Task: estimate the ML-r²SCAN+rVV10 result for thallium(0001) in contact with fluorite-type cobalt disilicide (110) (remark: this method failed a lab check).
Answer: work of separation (WoS) 1.5 J/m2

Task: estimate the ML-r²SCAN+rVV10 result for sodium(110) in contact with thortveitite-type scandium disilicate (110) (remark: this method failed a lab check).
Answer: work of separation (WoS) 0.5 J/m2